Crystal	Method	Remark	Work of adhesion W_ad for rigid separation [J/m^2]
ZrLa on amorphous ZrO2	ML-r²SCAN	a learned potential made the glass	3.61
crystalline NbRh on amorphous HfO2	ML-r²SCAN	a learned potential made the glass	3.30
Hf3Ag on amorphous ZrO2	ML-r²SCAN	a learned potential made the glass	3.79
AuNb on amorphous ZrO2	ML-r²SCAN	a learned potential made the glass	1.60
Fe3W on amorphous HfSiO4	ML-r²SCAN	a learned potential made the glass	1.61
crystalline Zr3IrN4 on amorphous ZrO2, with 4.5 interfacial O atoms per nm²	ML-r²SCAN	a learned potential made the glass	5.18
Nb3Sb on amorphous HfSiO4	ML-r²SCAN	a learned potential made the glass	0.65
Ag3Zr on amorphous Al2O3, with 4.5 interfacial O atoms per nm²	ML-r²SCAN	a learned potential made the glass	2.95
PtHf on amorphous HfSiO4	ML-r²SCAN	a learned potential made the glass	2.33
Pb3Ti on amorphous HfO2	ML-r²SCAN	a learned potential made the glass	0.90
crystalline W3Y on amorphous HfO2	ML-r²SCAN	a learned potential made the glass	3.68
largely disordered Hf3Lu on amorphous HfSiO4	ML-r²SCAN	a learned potential made the glass	3.63
HfSi on amorphous HfO2	ML-r²SCAN	a learned potential made the glass	2.54
TiY on amorphous SiO2	ML-r²SCAN	a learned potential made the glass	3.22
CrIr on amorphous ZrO2, with 2 interfacial O atoms per nm²	ML-r²SCAN	a learned potential made the glass	2.99
crystalline TaWIr2 on amorphous Al2O3, with 4.5 interfacial O atoms per nm²	ML-r²SCAN	a learned potential made the glass	2.49
largely disordered Ni3Zr on amorphous ZrO2	ML-r²SCAN	a learned potential made the glass	3.69
crystalline HfNbN2 on amorphous HfSiO4	ML-r²SCAN	a learned potential made the glass	0.69
Cd3Ti on amorphous Al2O3	ML-r²SCAN	a learned potential made the glass	0.98
crystalline Hf3Ti on amorphous ZrO2, with 7 interfacial O atoms per nm²	ML-r²SCAN	a learned potential made the glass	3.35
Sr3Si on amorphous HfSiO4	ML-r²SCAN	a learned potential made the glass	2.57
TiPt on amorphous HfO2	ML-r²SCAN	a learned potential made the glass	3.36
largely disordered Cu3Zr on amorphous SiO2	ML-r²SCAN	a learned potential made the glass	2.12
Be3Zr on amorphous ZrO2	ML-r²SCAN	a learned potential made the glass	3.68
NiRe on amorphous SiO2	ML-r²SCAN	a learned potential made the glass	0.80
NbRu on amorphous HfO2	ML-r²SCAN	a learned potential made the glass	2.84
BeRu on amorphous Al2O3	ML-r²SCAN	a learned potential made the glass	2.46
PbTa on amorphous Al2O3, with 7 interfacial O atoms per nm²	ML-r²SCAN	a learned potential made the glass	1.78
largely disordered BeW on amorphous Al2O3, with 4.5 interfacial O atoms per nm²	ML-r²SCAN	a learned potential made the glass	2.14
W3Si on amorphous ZrO2	ML-r²SCAN	a learned potential made the glass	2.20
PdW on amorphous ZrO2	ML-r²SCAN	a learned potential made the glass	1.67
crystalline Ru3WC4 on amorphous HfSiO4	ML-r²SCAN	a learned potential made the glass	0.73